# Properties predicted by machine learning (not first-principles results)

According to ML-r2SCAN, Hf16Tl8CN7 (Cm) has an E$_{f}$ of -0.92 eV per atom.

According to ML-r2SCAN, Sn3Ge2 (P-3) has an E$_{f}$ of 0.05 eV per atom.